Machine-learning estimates, not calculations

According to ML-predicted r²SCAN+rVV10, aragonite-type NdBO3(011)/orthorhombic SiS2(100) has an ideal work of separation (W_sep) of 0.28 J/m².
At the ML-predicted r²SCAN+rVV10 level, V(110) on PdCoO2(01−12) (delafossite structure) (remark: this method has passed no lab check, and failed one on pairs that react) shows a separation work of 4.25 J/m².
According to ML-predicted r²SCAN+rVV10, I4/mmm NbGa3(101) on C2/m Nb6C5(110) has an ideal work of separation (W_sep) of 3.22 J/m².
At the ML-predicted r²SCAN+rVV10 level, tetragonal Zr5Te4(110)/L10 NbIr(101) shows an ideal work of separation (W_sep) of 1.95 J/m².
According to ML-predicted r²SCAN+rVV10, hexagonal SrCuAs(10-10)/orthorhombic Sb2Se3(100) has an ideal work of separation (W_sep) of 0.55 J/m².
At the ML-predicted r²SCAN+rVV10 level, pyroxene-type BiGaO3(100)/rhombohedral Ga2O3(01-12) shows an ideal work of separation (W_sep) of 1.66 J/m².
According to ML-predicted r²SCAN+rVV10, Fm-3m ThP(100) on I41/amd WB(001) has an ideal work of separation (W_sep) of 2.3 J/m².
According to ML-predicted r²SCAN+rVV10, Pm-3m NbRh3(110) on P63/mmc Ru(0001) has an ideal work of separation (W_sep) of 4.56 J/m².
At the ML-predicted r²SCAN+rVV10 level, tetragonal NbP(101)/monoclinic B4C(010) (remark: this method failed a lab check: work of separation) shows an ideal work of separation (W_sep) of 3.28 J/m².
According to ML-predicted r²SCAN+rVV10, CrB-type NiB(010)/hexagonal LaBr3(11-20) (remark: this method failed a lab check: work of separation) has an ideal work of separation (W_sep) of 0.34 J/m².
According to ML-predicted r²SCAN+rVV10, P4/mcc NbTe4(100) on Pnnm CaBr2(010) (remark: this method failed a lab check: work of separation) has an ideal work of separation (W_sep) of 0.2 J/m².
At the ML-predicted r²SCAN+rVV10 level, cubic K2SiF6(111)/hexagonal BaAgSb(0001) shows an ideal work of separation (W_sep) of 0.38 J/m².